Estimated by a model fitted to DFT

We ran ML-estimated HSE06 on a vacancy on the Mo sublattice and substitutional Mg on the Mo site on neighbouring sites in 2H-MoS2 and found that its binding energy (positive if they attract) (Mg_Mo(-2) + v_Mo(-1) → Mg_Mo–v_Mo(-3)) is 0.74 eV.
When Sc substituting for C as a nearest neighbour of As on the C sublattice in 4H-SiC (P63mc) is calculated with ML-HSE06, the reaction energy gain for As_C(+1) + Sc_C(0) → As_C–Sc_C(+1) is 0.21 eV.
When Hf substituting for Zr in the first coordination shell of an extra Ni atom between lattice sites in monoclinic ZrO2 is calculated with estimated HSE06, the pair binding energy for a Fermi level at mid-gap is 0 eV.
We ran surrogate HSE06 on an empty Al lattice site and Si occupying one N site side by side in wurtzite AlN (P63mc) and found that its binding energy for Si_N(+4) + v_Al(+1) → Si_N–v_Al(+5) is 7.74 eV.
We ran ML-estimated HSE06 on the Mg_Y substitutional defect directly beside the V_Y defect in cubic Y2O3 (Ia-3) and found that its binding energy (attraction positive) for Mg_Y(-1) + v_Y(-3) → Mg_Y–v_Y(-4) is -0.6 eV.
When Y in place of one Hf atom beside substitutional Ta on the Zr sublattice in HfZrO4 (Pc) (an ordered alloy) is calculated with ML-HSE06, the binding energy in the neutral charge state is 4.35 eV.
When a Fe atom at an interstitial site paired with a Ni_i interstitial in silicon is calculated with ML-estimated HSE06, the neutral complex dissociation energy is 0.18 eV.
When a pair made of Ta substituting for Hf and interstitial vanadium in ferroelectric orthorhombic HfO2 is calculated with ML-DFT-HSE06, the Eb (> 0 is attractive) for (Ta_Hf–vanadium_i) (q = +2) formed from Ta_Hf (q = +1) + vanadium_i (q = +1) is 0.16 eV.